ML-r2SCAN gives Cu7 Ti6 (R-3m, rhombohedral) a Young's modulus of 160 GPa. ML-r2SCAN gives Ag4 Pt3 Sn4 (Immm, orthorhombic) a Young's modulus of 84 GPa. ML-r2SCAN+rVV10 gives C<sub>6</sub>H<sub>6</sub>BClO<sub>4</sub> (P2<sub>1</sub>/m, monoclinic) a Young's modulus of 18 GPa. ML-r2SCAN predicts that Ti2CuGa3 (Cm) has a Young's modulus of 185 GPa. ML-r2SCAN gives H1 S1 Y1 (P-6m2, hexagonal) a Young's modulus of 187 GPa. ML-r2SCAN+rVV10 predicts that K18 P5 Sb1 (P-6m2, hexagonal) has a Young's modulus of 19 GPa. ML-r2SCAN predicts that Al1 Co3 Ga1 Zn1 (Immm, orthorhombic) has a Young's modulus of 242 GPa. ML-r2SCAN predicts that Al1 Co2 Si1 (P4/mmm, tetragonal) has a Young's modulus of 301 GPa. ML-r2SCAN gives Ir1 Mg1 Zn1 (Cmcm, orthorhombic) a Young's modulus of 155 GPa. ML-r2SCAN+rVV10 predicts that F12 K2 Sr5 (R-3m, rhombohedral) has a Young's modulus of 68 GPa. ML-r2SCAN predicts that Li1 Mn3 Nd2 P7 Zr18 (R-3m, rhombohedral) has a Young's modulus of 151 GPa. ML-r2SCAN predicts that N2 O3 Zr3 (C2/c, monoclinic) has a Young's modulus of 185 GPa. ML-PBEsol predicts that Ga5Y3 (I4/mcm) has a Young's modulus of 99 GPa. ML-r2SCAN gives C1 Hf1 N1 Nb1 (P-3m1, trigonal) a Young's modulus of 461 GPa. ML-r2SCAN gives Ba2 Br2 Ca4 Mo1 O7 (I4/mmm, tetragonal) a Young's modulus of 94 GPa. ML-r2SCAN gives Ni1 Tb1 V1 (Pnma, orthorhombic) a Young's modulus of 92 GPa. ML-r2SCAN predicts that Sc3B4O (R-3m) has a Young's modulus of 402 GPa. ML-r2SCAN gives Ni6 Sn1 Sr2 (C2/m, monoclinic) a Young's modulus of 106 GPa. ML-r2SCAN gives Mo2 Se1 Ti2 (I4/mmm, tetragonal) a Young's modulus of 177 GPa. ML-r2SCAN predicts that Sn1 Zn3 (Pm-3m, cubic) has a Young's modulus of 36 GPa. ML-r2SCAN+rVV10 predicts that Al1 Na1 O2 (I-42d, tetragonal) has a Young's modulus of 115 GPa. ML-r2SCAN+rVV10 gives S6 Se2 Sn1 (R3, rhombohedral) a Young's modulus of 32 GPa. ML-r2SCAN predicts that B2 Fe8 Lu1 Zr1 (P6/mmm, hexagonal) has a Young's modulus of 236 GPa. ML-r2SCAN+U predicts that B1 H2 O3 (Cmcm, orthorhombic) has a Young's modulus of 53 GPa.